Machine-learning estimates, not calculations

| formula | method | remark | work of separation [J/m²] |
|---|---|---|---|
| Ia-3 Mg3P2(100) on Ibam SiSe2(010) | ML-predicted r²SCAN+rVV10 | - | 0.4 |
| Na2PtO2(001) with a Cu2CdSiTe4(001) overlayer | ML-predicted r²SCAN+rVV10 | - | 0.47 |
| TaSe3(001) with a Pt(110) overlayer | ML-predicted r²SCAN+rVV10 | - | 2.05 |
| SrWO4(112) with a BaPd(010) overlayer | ML-predicted r²SCAN+rVV10 | this method failed a lab check: work of separation | 0.59 |
| PdCoO2(01-15) with a Be(10-10) overlayer | ML-predicted r²SCAN+rVV10 | - | 4.25 |
| NbB2(0001) with a CoSi2(111) overlayer | ML-predicted r²SCAN+rVV10 | - | 4.76 |
| PtAl(110) with a SrHg(110) overlayer | ML-predicted r²SCAN+rVV10 | - | 2.26 |
| Ta(111) with a ScB2(10-11) overlayer | ML-predicted r²SCAN+rVV10 | - | 3.55 |
| Pm-3n Mo3Si(100) on Pm-3n V3Ge(111) | ML-predicted r²SCAN+rVV10 | - | 4.8 |
| BaZrO3(110) with a HoMg(110) overlayer | ML-predicted r²SCAN+rVV10 | this method failed a lab check: work of separation | 1.71 |
| Nb2AlC(10-10) with a Mn2Au(001) overlayer | ML-predicted r²SCAN+rVV10 | - | 2.79 |
| Bi2Te3(0001) with a WSe2(0001) overlayer | ML-predicted r²SCAN+rVV10 | - | 0.27 |
| Y2MoO6(100) with a Ba3SnO(100) overlayer | ML-predicted r²SCAN+rVV10 | this method failed a lab check: work of separation | 1.75 |
| Ti5Si3(10-10) with a NdPt2(100) overlayer | ML-predicted r²SCAN+rVV10 | - | 3.85 |
| Pm-3m NdCd(100) on Im-3m Nb(110) | ML-predicted r²SCAN+rVV10 | - | 2.88 |
| BaSe(100) with a Sc2Si2O7(010) overlayer | ML-predicted r²SCAN+rVV10 | - | 0.84 |
| cubic GeTe(110) with a NbSb2(20-1) overlayer | ML-predicted r²SCAN+rVV10 | this method failed a lab check: work of separation | 0.56 |
| MgSe(100) with a Gd3NbO7(010) overlayer | ML-predicted r²SCAN+rVV10 | - | 0.78 |
| CdF2(111) with an YNiSb(100) overlayer | ML-predicted r²SCAN+rVV10 | - | 1.25 |
| GaAsO4(0001) with a CoSi2(111) overlayer | ML-predicted r²SCAN+rVV10 | this method failed a lab check: work of separation | 1.16 |
| DyCl3(021) with a CsAuCl3(112) overlayer | ML-predicted r²SCAN+rVV10 | - | 0.16 |
| MoGe2(100) with a ScNi2(111) overlayer | ML-predicted r²SCAN+rVV10 | - | 3.55 |
| YB6(110) with a PdGa(110) overlayer | ML-predicted r²SCAN+rVV10 | - | 2.29 |
| TaIr3(111) with a LiPd(0001) overlayer | ML-predicted r²SCAN+rVV10 | - | 3.87 |